Surrogate-model predictions

compound; space group; system; theory; result
zinc-blende AlAs; -; nearest-neighbour pair of C occupying one Al site and substitutional Si on the Al site; ML-HSE06; energy gain upon C_Al(-1) + Si_Al(+1) → C_Al–Si_Al(0) 0.64 eV
theta-Al2O3; C2/m; one Zr atom in place of a host Al atom next to a single F atom replacing O; surrogate HSE06; binding energy (positive if they attract) (F_O(-1) + Zr_Al(0) → F_O–Zr_Al(-1)) 1.67 eV
litharge-type SnO; -; As on O's site next to P on O's site; ML-estimated HSE06; binding energy (positive if they attract) (As_O(-1) + P_O(-1) + 3 h⁺ → As_O–P_O(+1)) 0.99 eV
wurtzite GaN; -; chlorine replacing a nitrogen atom paired with a gallium atom at an interstitial site; surrogate HSE06; binding energy (positive if they attract) (between neutral defects) 0.68 eV
monoclinic ZrO2; P21/c; first-neighbour pair formed by the S-on-O substitution and the Zr monovacancy; ML-predicted HSE06; binding energy associated with S_O(0) + v_Zr(-2) → S_O–v_Zr(-2) 4.08 eV
4H-SiC; -; 1NN complex of the Ga_C substitutional defect with O at a site normally held by C; surrogate HSE06; binding energy of the pair in charge state +2 0.66 eV
β-Ga2O3; -; vacancy of Ga next to a vacancy of Ga; ML-estimated HSE06; binding energy of the neutral pair 1.65 eV
germanium; -; 1NN complex of Au substituting for Ge with As substituting for Ge; ML-HSE06; binding energy with the Fermi level at the valence band's top 0.48 eV
bixbyite Y2O3; -; pair made of vanadium in an interstitial position and zinc substituting for yttrium; ML-HSE; binding energy (positive if they attract) (between neutral defects) 4.76 eV
Hf0.5Zr0.5O2 in hafnia's polar orthorhombic form, with Hf and Zr in alternate (001) planes; -; single Li atom replacing Zr as a nearest neighbour of the Te_O substitutional defect; surrogate HSE06; binding energy (positive if they attract) (Li_Zr(-1) + Te_O(+4) → Li_Zr–Te_O(+3)) 5.2 eV
β-Si3N4; -; Cd on Si's site next to Fe on Si's site; ML-predicted HSE06; binding energy associated with Cd_Si(-2) + Fe_Si(-2) → Cd_Si–Fe_Si(-4) -1.86 eV
zinc-blende GaAs; -; P_Ga-Li_i pair; estimated HSE06; binding energy in the neutral charge state 0.39 eV
diamond cubic silicon; Fd-3m; substitutional vanadium atom paired with a substitutional aluminum atom; surrogate HSE06; binding energy (positive if they attract) (Al_Si(-1) + vanadium_Si(+1) → Al_Si–vanadium_Si(0)) 0.86 eV
cubic CeO2; -; first-neighbour pair formed by substitutional Li on the Ce site and a single Al atom replacing Ce; estimated HSE06; pair binding energy (Al_Ce(-1) + Li_Ce(0) → Al_Ce–Li_Ce(-1)) 0.99 eV
α-quartz SiO2; -; K interstitial immediately neighbouring Cu at an interstitial site; estimated HSE06; stabilization energy of the pair in Cu_i(+1) + K_i(+1) → Cu_i–K_i(+2) -0.91 eV
rock-salt MgO; -; F on O's site next to In on Mg's site; ML-predicted HSE06; energy gain upon F_O(+1) + In_Mg(0) + 2 e⁻ → F_O–In_Mg(-1) 1.07 eV
rhombohedral LaAlO3; -; P_O-Zn_La complex; estimated HSE06; neutral complex dissociation energy 3.14 eV
baddeleyite-type HfO2; -; Sr substituting for Hf and Re substituting for Hf side by side; ML-HSE06; binding energy associated with Re_Hf(0) + Sr_Hf(-2) → Re_Hf–Sr_Hf(-2) 0.21 eV
bixbyite In2O3; -; Ti_In-C_i complex; ML-HSE06; energy gain upon Ti_In(+1) + C_i(0) → Ti_In–C_i(+1) 0.64 eV
zinc-blende GaSb; -; complex of one Cd atom in place of a host Ga atom and substitutional K on the Ga site at nearest-neighbour separation; ML-predicted HSE06; pair binding energy (Cd_Ga(-1) + K_Ga(-1) → Cd_Ga–K_Ga(-2)) -0.14 eV
hafnon (HfSiO4); -; Mo at a Si site paired with substitutional Se on the O sublattice; surrogate HSE06; binding energy (positive if they attract) (Mo_Si(+2) + Se_O(+2) → Mo_Si–Se_O(+4)) -0.76 eV
bulk 2H-WSe2; -; one Ge atom in place of a host W atom in the first coordination shell of one P atom in place of a host Se atom; estimated HSE06; equilibrium binding energy at the conduction band's bottom -0.99 eV
rutile TiO2; -; Al on Ti's site next to Hf on Ti's site; estimated HSE06; binding energy (attraction positive) for Al_Ti(-1) + Hf_Ti(0) → Al_Ti–Hf_Ti(-1) -0.05 eV
tetragonal SrTiO3; I4/mcm; N on O's site next to Se on O's site; ML-estimated HSE06; binding energy of the +7 complex 0.46 eV
c-BN; -; nearest-neighbor pair of a Fe_i interstitial and an O atom occupying a N site; ML-predicted HSE06; association energy for O_N(+1) + Fe_i(+2) → O_N–Fe_i(+3) -2.18 eV
wurtzite BeO; P63mc; extra, interstitial hydrogen atom beside zinc in place of one beryllium atom; ML-HSE06; binding energy (positive if they attract) (Zn_Be(+1) + H_i(+1) → Zn_Be–H_i(+2)) -0.76 eV
Cu2O; Pn-3m; interstitial N with one Si atom in place of a host O atom as its nearest neighbour; surrogate HSE06; binding energy, neutral complex from neutral partners 0.65 eV
zinc-blende SiGe; -; complex of a single H interstitial and Li at an interstitial site at nearest-neighbour separation, an ordered alloy; ML-estimated HSE06; neutral-state association energy 1.69 eV
ZnTe; F-43m; C_i defect and the Ge-on-Zn substitution on neighbouring sites; surrogate HSE06; fixed-charge binding energy for Ge_Zn(0) + C_i(-2) → Ge_Zn–C_i(-2) 0.52 eV
wurtzite AlN; P63mc; Ba substituting for Al as a nearest neighbour of Re occupying one Al site; ML-predicted HSE06; binding energy associated with Ba_Al(-1) + Re_Al(+2) → Ba_Al–Re_Al(+1) 1.35 eV
alpha-quartz GeO2; P3121; Ni_Ge-H_i pair; estimated HSE06; binding energy (positive if they attract) (Ni_Ge(-1) + H_i(+1) → Ni_Ge–H_i(0)) 1.68 eV
cubic BAs; -; Y on the B site next to a Co interstitial; ML-predicted HSE06; stabilization energy of the pair in Y_B(0) + Co_i(+1) → Y_B–Co_i(+1) 0.31 eV